MgMo3C3 (Pm-3m, #221), (221) surface by ML-r²SCAN => surface energy 1.76 J/m2
Co2MnGe(111) (Fm-3m)/CuSbS2(001) (Pnma) interface by ML-r2SCAN+rVV10 (remark: this method failed a lab check) => work of separation 2.55 J/m²
Ac3AsSe3 (R3c, #161), (11-20) surface by ML-RPBE => adsorption energy of H by RPBE 0.45 eV
Sc3RuC4 on AlGaAs2(001) by ML-r2SCAN with HSE06 band edges (remark: this method failed a lab check) => electron barrier 0.61 eV
Cs2O2H2SeCl4 (Cmcm, #63) by ML-r²SCAN => mean electron mass 1.09 m_e
yttrium niobate (C2/c, #15) by ML-r²SCAN => electronic permittivity 4.52
Ni(001) on CeO2(110) (fluorite structure) by ML-r2SCAN+rVV10 (remark: this method failed a lab check) => work of separation 2.05 J/m²
interface between Ga(010) and NaTaO3(010) by ML-r2SCAN+rVV10 with HSE06 band edges => electron barrier 0.34 eV
interface of KTaO3 with AgNbO3, strained to Ba0.5Pb0.5TiO3 (001) by an ML model of a dielectric-dependent hybrid + spin-orbit coupling (remark: this method failed a lab check) => electron barrier from the first layer into the second -0.62 eV
amorphous AlAsS (atomic ratio Al:As:S = 42:9:49) by ML-r²SCAN (remark: a learned potential made the glass) => static dielectric constant 9.2
Pb4MnIn2Al (P4/mmm, #123), (113) surface by ML-r²SCAN => surface energy 0.41 J/m2
P-421m BaTe3(100) on P-3m1 SrMg2As2(0001), fit 2 by ML-r2SCAN+rVV10 (remark: this method failed a lab check) => work of separation 0.42 J/m²
largely disordered Sc3Os on amorphous HfO2 with 4.5 O/nm² between them by ML-r²SCAN (remark: a learned potential made the glass; this method failed a lab check) => effective work function 3.45 eV
ZrMoSiB glass (atomic ratio Zr:Mo:Si:B = 72:14:7:7) by ML-r²SCAN (remark: a learned potential made the glass) => density 6.69 g/cm³
ZnIn2Te4(100) (I-4) covered by Ti6O(10-10) (P-31c) by ML-r2SCAN+rVV10 with HSE06 band edges (remark: this method failed a lab check) => electron barrier 0.61 eV
V6CrMn2 (C2/m), (100) surface by ML-r²SCAN => surface energy 2.65 J/m2